Estimates, from a fitted model

Columns: ML-estimated melting point [K]; ML-estimated polycrystalline shear modulus [gigapascals]; ML-estimated Young's modulus [gigapascals]; ML-estimated bulk modulus B [GPa]; ML-estimated Debye temperature θ_D [kelvin]
AgSn: 630 20 61 62 190
N2RhCe: 2000 90 234 193 420
CaNi5: 1600 63 166 131 410
Li(NH3)NH2: 510 16 36.6 17.1 500
WSeF4: 490 9 21.4 15.1 160
Na2Nb2I9N7: 600 6.9 17.7 13.2 140
CI2: 480 6.8 17.3 12.0 120
Yb2Nd6H2O13: 2100 59 156 126 370
LaNdO3: 2500 59 152 132 380
Na3LaBr6: 820 8 21.5 17.6 170
NaCF4: 420 9 23.0 17.4 280
ZrGa3C9Cl31: 340 3.9 10.1 7.7 160
KSnSeN [#62]: 1000 21 53 38.6 230
SnCl4: 290 4.6 11.8 8.1 130
ScAgSn4Se5S: 1100 21 54 47.3 210
Pm2S3: 2000 39 98 84 310
CaAl: 1200 24 59 40.4 370
NaTbF4: 1200 35 89 78 380
GdO3: 1700 49 125 118 360
Lu2Fe2SiC4: 1900 80 213 168 420
Lu3NiGaS7: 1700 36 95 77 280
Sc4Sn3: 1700 43 108 73 300
SbCu: 810 27 77 71 240
ErAu2I6Br3: 590 6.4 16.6 14.1 100
MoRh: 2200 140 357 268 450
Ca0.8Sn0.2S: 1800 37 90 60 360
Ce2Mg3Eu4Ge2Si4: 1400 38 90 54 270
Fe2S [#140]: 1200 53 141 117 370
P2In5: 710 25 64 47.6 210
Mn3Ni: 1400 72 183 100 430
F10LiMg3Rb3: 1200 36 86 61 440
Ta7Te2: 2200 51 138 114 220